{"compound": "Co(0001) on LiCl(001) (rock salt structure)", "method": "ML-r²SCAN+rVV10 with HSE06 band edges", "n-type Schottky barrier [eV]": 3.90}
{"compound": "Ni(001) coating on olivine-structured Mg2SiO4(100)", "method": "ML-r²SCAN+rVV10 with HSE06 band edges", "n-type Schottky barrier [eV]": 3.33}
{"compound": "Os(0001) on ZrSiO4(100) (zircon structure)", "method": "ML-r²SCAN+rVV10 with HSE06 band edges", "n-type Schottky barrier [eV]": 2.38}
{"compound": "Al3Sc(111) coating on rock salt-structured MgO(110)", "method": "ML-r²SCAN+rVV10 with HSE06 band edges", "n-type Schottky barrier [eV]": 2.37}
{"compound": "Pt3Sn(111) coating on baryte-structured BaSO4(100)", "method": "ML-r²SCAN+rVV10 with HSE06 band edges", "n-type Schottky barrier [eV]": 3.90}
{"compound": "Ag(001) coating on K-terminated cubic perovskite-structured KMgF3(001)", "method": "ML-r²SCAN+rVV10 with HSE06 band edges", "n-type Schottky barrier [eV]": 5.30}
{"compound": "Cu(111) coating on paratellurite-structured TeO2(101)", "method": "ML-r²SCAN+rVV10 with HSE06 band edges", "n-type Schottky barrier [eV]": 1.52}
{"compound": "Ag(001) coating on cubic perovskite-structured KMgF3(110)", "method": "ML-r²SCAN+rVV10 with HSE06 band edges", "n-type Schottky barrier [eV]": 3.33}
{"compound": "Ru(0001) coating on Ga2O3(0001) (corundum type)", "method": "ML-r²SCAN+rVV10 with HSE06 band edges", "n-type Schottky barrier [eV]": 1.79}
{"compound": "Tl(0001) on MgO(110) (rock salt structure)", "method": "ML-r²SCAN+rVV10 with HSE06 band edges", "n-type Schottky barrier [eV]": 3.07}
{"compound": "Re(0001) coating on X2 oxyorthosilicate-structured Y2SiO5(−111)", "method": "ML-r²SCAN+rVV10 with HSE06 band edges", "n-type Schottky barrier [eV]": 2.85}
{"compound": "Ti(0001) coating on monazite-structured LaPO4(001)", "method": "ML-r²SCAN+rVV10 with HSE06 band edges", "n-type Schottky barrier [eV]": 2.37}
{"compound": "Cd(0001) coating on zircon-structured ZrSiO4(100)", "method": "ML-r²SCAN+rVV10 with HSE06 band edges", "n-type Schottky barrier [eV]": 1.45}
{"compound": "CuPd(110) coating on trigonal boria-structured B2O3(01−11)", "method": "ML-r²SCAN+rVV10 with HSE06 band edges", "n-type Schottky barrier [eV]": 3.50}
{"compound": "Au(001) coating on thortveitite-structured Y2Si2O7(110)", "method": "ML-r²SCAN+rVV10 with HSE06 band edges", "n-type Schottky barrier [eV]": 3.23}
{"compound": "NiAl(110) on LiNbO3(11−20) (lithium niobate structure)", "method": "ML-r²SCAN+rVV10 with HSE06 band edges", "n-type Schottky barrier [eV]": 0.75}
{"compound": "Cu3Au(111) on Bi2O3(−101) (bismite structure)", "method": "ML-r²SCAN+rVV10 with HSE06 band edges", "n-type Schottky barrier [eV]": 1.58}
{"compound": "Na(110) coating on TiO2(001) (brookite type)", "method": "ML-r²SCAN+rVV10 with HSE06 band edges", "n-type Schottky barrier [eV]": 0.17}
{"compound": "Ag(001) on BaWO4(001) (scheelite structure)", "method": "ML-r²SCAN+rVV10 with HSE06 band edges", "n-type Schottky barrier [eV]": 1.94}
{"compound": "Pd(001) coating on ilmenite-structured ZnTiO3(10−14)", "method": "ML-r²SCAN+rVV10 with HSE06 band edges", "n-type Schottky barrier [eV]": 1.86}
{"compound": "Al3Sc(111) on LaInO3(010) (orthorhombic perovskite structure)", "method": "ML-r²SCAN+rVV10 with HSE06 band edges", "n-type Schottky barrier [eV]": 1.13}
{"compound": "Fe(110) on BaO(110) (rock salt structure)", "method": "ML-r²SCAN+rVV10 with HSE06 band edges", "n-type Schottky barrier [eV]": 0.14}
{"compound": "Ni(001) on La2SiO5(100) (X1 oxyorthosilicate structure)", "method": "ML-r²SCAN+rVV10 with HSE06 band edges", "n-type Schottky barrier [eV]": 2.67}
{"compound": "La(111) on LaScO3(100) (orthorhombic perovskite structure)", "method": "ML-r²SCAN+rVV10 with HSE06 band edges", "n-type Schottky barrier [eV]": 1.34}